About these data: all values are estimated by a machine-learned model of the named method and are neither calculated nor measured. Some random noise has been added.

Checked the ML-predicted HSE06 neutral complex binding energy for fluorite CeO2 with Au at a site normally held by Ce sitting right next to B on the Ce sublattice and got 0.1 eV.
Our ML-predicted r2SCAN estimate of the bulk-to-interface segregation energy for C at an interstitial site at the interface that Si(001) forms with amorphous In0.8Nb0.2O1.7 (remark: an idealized interface; a learned potential made the glass) is -3.2 eV.
The entry for interstitial Mn located at the Si(111)/HfRh boundary (remark: an idealized interface) records the ML-predicted r2SCAN dopant segregation energy (positive if the dopant prefers the semiconductor interior to every interface site) as -2.56 eV.
The predicted association energy (energy released on pairing, with all species neutral) for the F-on-O substitution in the first coordination shell of the S interstitial in MgO, using ML-predicted HSE06, is about 5.0 eV.
This section concerns a single Si vacancy and a single Li interstitial in adjacent positions in the SiGe, ordered as zinc blende (the real alloy is random) lattice, whose neutral-pair binding energy in ML-predicted HSE06 is 1.7 eV.
Method: ML-predicted r2SCAN; property: interface segregation energy (lowest-energy interface site minus semiconductor bulk site); structure: the Cr_i defect at the junction of Cr (bcc) and Si(001) (remark: an idealized interface); value: about -2.50 eV.
The entry for the defect in Si made by adding interstitial C to a vacant site bordered by four As in substitutional positions (remark: all defects neutral) records the ML-predicted HSE06 interstitial-to-cluster binding energy as -0.2 eV.
The pair binding energy (neutral charge states, negative if unbound) obtained with ML-predicted HSE06 for the C-on-S substitution and the O-on-S substitution on neighbouring sites in monolayer WS2 is 0.29 eV.
The interfacial work of separation that ML-predicted r2SCAN assigns to Bi(0001) on monoclinic tungsten trioxide-type WO3(001) with F at a dose of 6.5e14 cm^-2 between them (remark: not checked against measurements) is about 0.3 J/m².
For P at a site normally held by Si at the plane of contact between Ta2Co and Si(001) (remark: an idealized interface), the interfacial dopant segregation energy expected from ML-predicted r2SCAN is about -0.53 eV.
With ML-predicted r2SCAN, the relaxed film-substrate work of separation for LiAlO2(100) (γ-LiAlO2 structure) covered first with a sheet density of 1.0e15 B atoms per cm² and then with CoAl(110) (remark: not checked against measurements) is about 0.3 J/m2.
